Within ML-r²SCAN+U, HfNi2O4 (P2_1/c) is found to have an estimated gap slope with log volume of 0.74 eV.
Within ML-r²SCAN+rVV10, K2NaGaAs2 (Ibam) (at 300 K) is found to have a frequency below which heat is carried (90%) of 119 cm-1.
B2O6ZnZr (R-3) was studied in ML-r2SCAN meta-GGA, where its hole Frohlich coupling equals 4.0.
Ge5Ni3ScSr (P2) was studied in ML-r2SCAN meta-GGA, where its states at Fermi level equals 0.375 per eV per atom.
Within ML-r2SCAN meta-GGA, C3CaKO6 (P4_2nm) is found to have a largest longitudinal d of 4.2 pC/N.
Within ML-r2SCAN meta-GGA, CaCo6La2 (P6/mmm) is found to have an elastic constant (C33) of 115 GPa.
Ca3Ge2Mn2O12 (P1) was studied in ML-r²SCAN+U, where its magnetisation equals 0.204 T.
Within ML-r²SCAN+rVV10, As3Pb (P321) is found to have an elastic constant (C13) of 22 GPa.
K4BaY6S12 (C2/m) was studied in ML-r²SCAN+rVV10 and r²SCAN, where its hole polaron binding equals 104 meV.
AlBeGaGeN4 (Pc) was studied in ML-r2SCAN meta-GGA, where its hole mass (along c) equals 1.59 m_e.
AlCu2Ni (I4/mmm) was studied in ML-r2SCAN meta-GGA, where its interband ε2 (0.75 eV) equals 19.5.
Al5P3Se2S (I-42m) was studied in ML-r2SCAN meta-GGA, where its vibrational free energy (1000 K) equals -281 meV/atom.
Within ML-r2SCAN meta-GGA, Ca3Cu2Ag9 (Immm) is found to have an interband ε2 (0.5 eV) of 98.
CuDy7H8O4S2 (P-1) was studied in ML-r²SCAN+rVV10, where its cohesive energy equals 5.24 eV/atom.
Within ML-r²SCAN+U, MnO6Ti2Zn (R3) (at 300 K) is found to have an isochoric heat capacity of 3.01 MJ/(m³ K).
Cs2F6Pd (Fm-3m) was studied in ML-r²SCAN+SOC, where its conduction spin splitting equals 0.0 meV.